Compound; Space group; Case; Method; Ionisation energy [eV]
BaInReO6; P-6c2; (11-20) facet, from the bulk band edges; ML-hybrid DFT (HSE06); 7.84